a-AsTeSe (atomic ratio As:Te:Se = 52:13:35) by ML-r2SCAN+D3 (remark: a learned potential made the glass) -> estimated E$_{gap}$ (excl. tail states) 1.41 eV
Nb$_{5}$Mo$_{4}$Cu (#123) by ML-r2SCAN -> heat of formation -0.05 eV/atom
La3PAl2 (Immm) by ML-r2SCAN -> room-temperature resistivity 93 micro-ohm cm
Mg2Nb2O7 (P-1), Mg on Nb's site by ML-HSE06 (remark: further charges may be stable) -> (+1/0) thermodynamic transition level above the valence band edge 1.45 eV
CsAuNpSe$_{3}$ (#4) by ML-HSE06 -> estimated band gap E$_{g}$ 1.51 eV
a-Al–Y–O (33.2 at.% Al, 6.8 at.% Y and 60 at.% O) by ML-r2SCAN+rVV10 (remark: a learned potential made the glass) -> elastic modulus 142 GPa
ordered K$_{1.5}$Li$_{0.5}$Mo$_{3}$Se$_{4}$ (#2), K-site vacancy (V$_\text{K}$), in the growth that favours it most by ML-r2SCAN+rVV10 with HSE06 band edges (remark: further charges may be stable) -> ΔH$_{f}$ (E$_{F}$ = E$_{VBM}$ + E$_{g}$/2) -0.14 eV
TaW$_{2}$TiSi$_{5}$ (#5) by ML-r2SCAN -> heat of formation -0.44 eV/atom
Na2Ti7H2SO15 (C2/c), (110) surface by ML-r2SCAN -> ionization potential (IP) 5.46 eV
Ba$_{2}$Ag$_{2}$Te$_{3}$ (#12), (11-2) surface, from the bulk band edges by ML-r2SCAN -> ionization potential (IP) 4.30 eV
Nb2Bi4Sb2O11 (R3m) by ML-r2SCAN -> shear modulus G 25.8 GPa
GaSb$_{0.9375}$As$_{0.0625}$–Al$_{0.4375}$In$_{0.5625}$P heterointerface on a (110) GaAs substrate by ML-HSE06+SOC (remark: this method failed a lab check) -> E$_{c}$(In$_{0.5625}$Al$_{0.4375}$P) - E$_{c}$(GaAs$_{0.0625}$Sb$_{0.9375}$) 0.19 eV
amorphous Al$_{2}$O$_{3}$–crystalline MoHfC$_{2}$ interface by ML-r2SCAN (remark: a learned potential made the glass; this method failed a lab check) -> eWF 3.93 eV
MgHg3S4 (I-42d), (301) surface, from the bulk band edges by ML-HSE06 -> ionization potential (IP) 6.48 eV
Ca$_{3}$Y$_{2}$Ir$_{2}$ (#12) by ML-r2SCAN -> heat of formation -0.48 eV/atom
HSi (#15), Cr dopant on a Si site (Cr$_\text{Si}$) by ML-HSE06 (remark: further charges may be stable) -> (+1/0) thermodynamic transition level above the valence band edge 0.18 eV
a-Si–Y–Al–O (20.5 at.% Si, 7.9 at.% Y, 7.5 at.% Al and 64.1 at.% O) by ML-HSE06 (remark: a learned potential made the glass) -> estimated band gap E$_{g}$ including band-tail states 5.79 eV
CaTaO4 (P21/c) by ML-r2SCAN (remark: without LO-TO splitting) -> maximum zone-center phonon frequency (no LO-TO splitting) 939 cm^-1
Nd$_{2}$ScInSnO$_{7}$ (#2) by ML-r2SCAN -> static relative permittivity 25.3
GaSb$_{0.4375}$As$_{0.5625}$–Cd$_{0.5625}$Mg$_{0.4375}$S$_{0.75}$Se$_{0.25}$ heterointerface on a (001) In$_{0.625}$Ga$_{0.375}$As$_{0.5}$Sb$_{0.5}$ substrate by ML-HSE06+SOC (remark: this method failed a lab check) -> E$_{c}$(Cd$_{0.5625}$Mg$_{0.4375}$S$_{0.75}$Se$_{0.25}$) - E$_{c}$(GaAs$_{0.5625}$Sb$_{0.4375}$) 0.27 eV
CaMgO2 (I-42d), neutral O vacancy, O-rich by ML-r2SCAN -> formation enthalpy 6.47 eV
6H-SiC (0001) contacted by Sn by ML-r2SCAN -> interfacial energy 1.60 J m-2
Zr9C8Sb2 (R-3m) by ML-r2SCAN -> shear modulus G 102 GPa
LuSbS$_{4}$ (2L) by ML-r2SCAN+rVV10 (remark: this method failed a lab check) -> work of adhesion (W$_{ad}$) 0.255 J m-2